| compound | space group | case | method | remark | result |
|---|---|---|---|---|---|
| In3ScYLaSe6 | No. 8 | - | ML-DD-RSH-CAM with spin-orbit coupling | - | estimated VBM–CBM gap 1.01 eV |
| Mg3Te2O6Cl2 | No. 12 | neutral oxygen vacancy, O-rich chemical potentials | ML-r2SCAN+rVV10 | - | formation enthalpy 3.41 eV |
| In dissolved in Co (hcp) at 400 K | - | - | ML-r2SCAN | - | GB segregation free energy -0.60 eV |
| VN(100) [Fm-3m]/TiSi2(010) [Cmcm] junction, fit 2 | - | - | ML-r2SCAN+rVV10 | this method failed a lab check | ideal work of separation 2.41 J m-2 |